Surrogate-model predictions

| Compound | Symmetry | System | Theory | Remark | Result |
|---|---|---|---|---|---|
| diamond | - | substitutional Be on the C site with one Zn atom in place of a host C atom as its nearest neighbour | estimated HSE06 | - | binding energy (positive if they attract) (Fermi level at the conduction band's bottom) -3.19 eV |
| wurtzite ZnO | - | 1NN complex of one Sn atom in place of a host Zn atom with interstitial Cu | surrogate HSE06 | shallow levels aren't counted | CBM-referenced depth of ε(+4/+3) 2.42 eV |
| hexagonal La2O3 | - | nearest-neighbour pair of Re on the La sublattice and C at an interstitial site | ML-HSE06 | shallow levels aren't counted | +6/+4 level relative to the VBM 2.33 eV |
| bulk hexagonal BN | - | first-neighbour pair formed by Ge on the B sublattice and Ca occupying one B site | ML-estimated HSE06 | - | binding energy (positive if they attract) (between neutral defects) 2.71 eV |
| zinc-blende ZnS | - | Mo_Zn-V_S complex | ML-estimated HSE06 | - | binding energy (positive if they attract) (Mo_Zn(0) + v_S(-1) → Mo_Zn–v_S(-1)) 1.6 eV |
| α-Al2O3 | R-3c, no. 167 | C incorporated on the O sublattice adjacent to vanadium at an interstitial site | estimated HSE06 hybrid DFT | shallow levels aren't counted | (2+/+) level relative to the valence band maximum 3.2 eV |
| CaF2 | - | interstitial Mo atoms [+2], fluorite-type | ML-predicted HSE06 | - | hopping barrier for long-range diffusion 1.82 eV |
| zinc-blende BAs | - | Ba_B-Si_As pair | estimated HSE06 | shallow levels aren't counted | energy of the 0/-1 transition above the valence band top 1.18 eV |
| monoclinic ZrO2 | - | Fe_Zr-V_Zr pair | estimated HSE06 | - | binding energy (attraction positive) for Fe_Zr(-1) + v_Zr(-1) → Fe_Zr–v_Zr(-2) 0.32 eV |
| HfO2 | Pca21 | P on Hf's site next to interstitial Cu | ML-HSE06 | shallow levels aren't counted | 0/-2 level below the conduction band minimum 1.31 eV |
| SiGe, ordered as zinc blende (the real alloy is random) | - | Co in interstitial configuration in the +1 charge state | estimated r2SCAN | - | long-range migration barrier 0.56 eV |
| ZnTe | - | B(Zn) diffusing via V(Zn) with charge -1, zinc-blende | ML-r2SCAN | - | migration barrier 1.69 eV |
| crystalline InGaZnO4, with Ga and Zn ordered in rows | - | substitutional sodium on the gallium sublattice paired with substitutional silicon on the indium sublattice | estimated HSE06 | - | binding energy (positive if they attract) (Na_Ga(+1) + Si_In(+1) → Na_Ga–Si_In(+2)) 0.63 eV |
| tetragonal SrTiO3 | - | nearest-neighbour configuration of the H_i defect and the Li_Ti substitutional defect | ML-estimated HSE06 | - | association energy for Li_Ti(-3) + H_i(+1) → Li_Ti–H_i(-2) 0.4 eV |
| YF3 | Pnma | I migration by the vacancy mechanism, orthorhombic, on F's site, paired with a vacancy of F, charge +1 | surrogate r2SCAN | - | migration energy 1.36 eV |
| 3C-SiC | F-43m | Cl on C's site next to In on C's site | ML-estimated HSE06 | - | E_B (neutral) 1.65 eV |